V3Bi16PdSe26 (P3m1) by ML-r2SCAN+rVV10 => E_form -0.45 eV per atom
PtZr2 (Pa-3), neutral V(Zr), Zr-rich by ML-DFT-r2SCAN => E_f 2.62 eV
silicon-arsenic-antimony-tellurium-selenium glass (13 at.% Si, 19 at.% As, 28 at.% Sb, 22 at.% Te and 18 at.% Se) by ML-r2SCAN+D3 (remark: a learned potential made the glass) => energy of formation -0.02 eV per atom
As2GeS10 (P21212) by ML-r2SCAN+rVV10 => effective mass of holes 2.88 mₑ
C6H11BO (C2/c) by ML-r2SCAN+rVV10 => bulk modulus B0 10.5 GPa
Mo2Ru5Zn3 (Cmcm) by ML-DFT-PBEsol => resistivity ρ at 300 K 41.9 μΩ cm
Si1−xGex (x = 0.875)/In0.125Al0.875P0.625Sb0.375 on Ge(110) by ML-HSE06+SOC (remark: this method failed a lab check) => barrier height for holes going from Si0.125Ge0.875 to In0.125Al0.875P0.625Sb0.375 0.56 eV
amorphous Ge17Se73Sb10 by ML-DFT-r2SCAN (remark: a learned potential made the glass) => εs 10.8